Machine-learning estimates, not calculations

[ML-r2SCAN+rVV10] strontium nitride iodide (0001)/scandium vanadate (100): W_sep = 0.2 J m-2
[ML-r2SCAN+rVV10] palladium monosilicide (011)/indium fluoride (01-12) (remark: this method failed a lab check: work of separation): W_sep = 0.93 J m-2
[ML-r2SCAN+rVV10] beryllium(0001) coating on α-cristobalite-structured silica(111) (remark: this method failed a lab check: a work of adhesion's change between two substrates): W_sep = 0.52 J m-2
[ML-r2SCAN+rVV10] I4/mmm ZrH2(101) on Pbcn CaNb2O6(100) (remark: this method failed a lab check: work of separation): W_sep = 0.36 J m-2
[ML-r2SCAN+rVV10] titanium aluminum carbide 312 (0001)/lithium(111): W_sep = 1.85 J m-2
[ML-r2SCAN+rVV10] niobium(110) coating on osmium dioxide (101) (remark: this method has passed no lab check, and failed one on pairs that react): W_sep = 4.6 J m-2
[ML-r2SCAN+rVV10] titanium nitride (100)/iron(111): W_sep = 3.05 J m-2
[ML-r2SCAN+rVV10] niobium arsenide (103)/Co2MnSi(110): W_sep = 2.58 J m-2
[ML-r2SCAN+rVV10] thallium(0001) coating on Ru-terminated ruthenium monosilicide (111) (remark: this method has passed no lab check, and failed one on pairs that react): W_sep = 1.86 J m-2
[ML-r2SCAN+rVV10] Ir2Si(001)/Ni2In3(0001): W_sep = 3.1 J m-2
[ML-r2SCAN+rVV10] Rb2PtS2(001)/calcium carbonate (10-14): W_sep = 0.34 J m-2
[ML-r2SCAN+rVV10] LaRh2(111)/pentatungsten trisilicide (101): W_sep = 3.25 J m-2
[ML-r2SCAN+rVV10] cobalt monosilicide (100)/pentatungsten trisilicide (100): W_sep = 2.93 J m-2
[ML-r2SCAN+rVV10] platinum(111)/LaPd3(110): W_sep = 3.43 J m-2
[ML-r2SCAN+rVV10] tantalum nitride (11-20) [P-6m2]/titanium nitride (100): W_sep = 3.39 J m-2
[ML-r2SCAN+rVV10] Pm-3m PbTiO3(110) on Pna21 CdP2(100): W_sep = 0.93 J m-2
[ML-r2SCAN+rVV10] zinc(0001)/Ir3Si4(100): W_sep = 2.09 J m-2
[ML-r2SCAN+rVV10] actinium dihydride (111)/pentatitanium trisilicide (0001): W_sep = 2.44 J m-2
[ML-r2SCAN+rVV10] Bi3Se4(0001)/NdZn(110): W_sep = 2.1 J m-2
[ML-r2SCAN+rVV10] cobalt disilicide (111)/platinum diselenide (0001): W_sep = 0.93 J m-2
[ML-r2SCAN+rVV10] R3m InSe(0001) on P-3m1 CaO2H2(0001): W_sep = 0.21 J m-2
[ML-r2SCAN+rVV10] nickel(111) coating on lithium phosphate (010) (remark: this method failed a lab check: a work of adhesion's change between two substrates): W_sep = 0.76 J m-2
[ML-r2SCAN+rVV10] indium(110)/gadolinium tantalate (001) (remark: this method failed a lab check: work of separation): W_sep = 0.46 J m-2
[ML-r2SCAN+rVV10] CuZn(110) coating on scandium disilicate (110) (remark: this method failed a lab check: a work of adhesion's change between two substrates): W_sep = 0.73 J m-2